These calculated values have been blurred a little, so none is exact

monoclinic HfO2 (P21/c), F on O's site next to Y on Hf's site | approximate HSE06 | (0/-1) defect level above the top of the valence band 5.52 eV